Compound & Space group & System & Functional & Remark & Ionization potential (IP) [eV] \\
\hline
Cs2ZrGe2O7 & C2/c & (110) surface, from the bulk band edges & ML-r2SCAN & - & 5.79 \\
Cd$_{2}$AlSbO$_{6}$(1 1 0) surface & P2$_{1}$/c, no. 14 & from the bulk band edges & ML-r2SCAN & - & 6.76 \\
Ba$_{3}$YScO$_{6}$(12$\bar{3}$2) surface & R$\bar{3}$c, no. 167 & from the bulk band edges & ML-r2SCAN+rVV10 & - & 4.01 \\
CrSbTe$_{3}$(0 3 1) surface & Pnma, no. 62 & from the bulk band edges & ML-HSE06 & - & 4.94 \\
Mg$_{4}$P$_{6}$N$_{12}$S(1 1 0) surface & I$\bar{4}$3m, no. 217 & from the bulk band edges & ML-r2SCAN & - & 7.04 \\
Ga$_{2}$SeS$_{2}$(1 1 0) surface & I4$_{1}$md, no. 109 & from the bulk band edges & ML-HSE06 & - & 6.44 \\
CaMgP$_{2}$O$_{7}$($\bar{2}$ 1 1) surface & P$\bar{1}$, no. 2 & from the bulk band edges & ML-r2SCAN & - & 8.01 \\
TeO3 & R-3c & (11-20) surface, from the bulk band edges & ML-r2SCAN & - & 10.26 \\
Eu3Ga6Br2ClO12 & P4/mbm & (311) surface, from the bulk band edges & ML-r2SCAN & - & 6.23 \\
SrSn(PO$_{4}$)$_{2}$(1 1 0) surface & C2/c, no. 15 & from the bulk band edges & ML-HSE06 & - & 8.96 \\
CaNiPdO$_{4}$(0 1 1) surface & Imma, no. 74 & from the bulk band edges & ML-r2SCAN+U & - & 3.11 \\
GdAsO4 & C2/c & (11-1) surface, from the bulk band edges & ML-HSE06 & - & 7.31 \\
YBi$_{2}$S$_{4}$Br(0 0 1) surface & P4/mmm, no. 123 & from the bulk band edges & ML-r2SCAN & - & 6.57 \\
Ag$_{3}$InTiS$_{4}$(2 1 1) surface & P$\bar{4}$3m, no. 215 & from the bulk band edges & ML-r2SCAN & - & 5.62 \\
EuBi2O4Cl & P4/mmm & (114) surface, from the bulk band edges & ML-r2SCAN & - & 5.65 \\
Tm$_{2}$MoO$_{6}$(1 1 $\bar{1}$) surface & C2/c, no. 15 & from the bulk band edges & ML-HSE06 & 4f levels left out & 7.58 \\
Ga2O3 & C2/m & (111) surface, from the bulk band edges & ML-r2SCAN & - & 7.87 \\
In$_{4}$SiO$_{4}$(1 1 0) surface & Pa$\bar{3}$, no. 205 & from the bulk band edges & ML-HSE06 & - & 5.25 \\
Al$_{2}$SnSe(1 1 0) surface & I$\bar{4}$2d, no. 122 & from the bulk band edges & ML-r2SCAN & - & 5.01 \\
HfSe$_{2}$(11$\bar{2}$1) surface & P6$_{3}$/mmc, no. 194 & from the bulk band edges & ML-HSE06 & - & 5.88 \\
YIn$_{3}$H$_{8}$C$_{13}$(0001) surface & R$\bar{3}$m, no. 166 & from the bulk band edges & ML-HSE06 & - & 4.45 \\
BaCaTi2O6 & Pmm2 & (100) surface, from the bulk band edges & ML-r2SCAN & - & 5.11 \\
MgFe$_{2}$C$_{2}$(0001) surface & P$\bar{3}$m1, no. 164 & from the bulk band edges & ML-r2SCAN & - & 3.48 \\
CaLa$_{2}$O$_{4}$(1 0 $\bar{1}$) surface & C2/c, no. 15 & from the bulk band edges & ML-HSE06 & - & 5.33 \\